Estimated by a model fitted to DFT

{"formula": "Cmcm TlI(001) with an Im-3m Mo(111) overlayer", "xc": "ML-r2SCAN+rVV10", "remark": "this method failed a lab check: work of separation", "W_sep [J/m^2]": 1.4}
{"formula": "Pm-3m FeNi3(110) on Cmcm CsCuO(110)", "xc": "ML-r2SCAN+rVV10", "remark": "this method failed a lab check: work of separation", "W_sep [J/m^2]": 0.5}
{"formula": "Ni(001) on Nb2O5(100) (B-type pentoxide type)", "xc": "ML-r2SCAN+rVV10", "remark": "this method failed a lab check: a work of adhesion's change between two substrates", "W_sep [J/m^2]": 1.5}
{"formula": "P21/c La2Si2O7(011) with a Pm-3n Nb3Sn(100) overlayer", "xc": "ML-r2SCAN+rVV10", "remark": "this method failed a lab check: work of separation", "W_sep [J/m^2]": 1.5}